{"compound": "ScP/CdTe(001) stack", "method": "ML-DFT-r2SCAN", "energy per unit interface area [J m⁻²]": 0.48}
{"compound": "V3Pd on GaAs(110)", "method": "ML-DFT-r2SCAN", "energy per unit interface area [J m⁻²]": 0.69}
{"compound": "AuCu/CdSe(0001) stack", "method": "ML-DFT-r2SCAN", "energy per unit interface area [J m⁻²]": 0.68}
{"compound": "GaRh/Si(110) stack", "method": "ML-DFT-r2SCAN", "energy per unit interface area [J m⁻²]": 0.21}
{"compound": "Rh3Se8 on Ga2AsP(001)", "method": "ML-DFT-r2SCAN", "energy per unit interface area [J m⁻²]": 0.56}
{"compound": "Cr2AlC/GaAs(110) stack", "method": "ML-DFT-r2SCAN", "energy per unit interface area [J m⁻²]": 1.30}
{"compound": "TiPt3 on AlGaAs2(110)", "method": "ML-DFT-r2SCAN", "energy per unit interface area [J m⁻²]": 0.58}
{"compound": "CoZn13/GaN(0001) stack", "method": "ML-DFT-r2SCAN", "energy per unit interface area [J m⁻²]": 1.24}